Machine-learning estimates, not calculations

β-Si3N4 [P63/m], Hf on Si's site next to La on Si's site by ML-HSE06 -> binding energy of the complex (neutral pair from neutral constituents, energy cost of separating the pair) 0.36 eV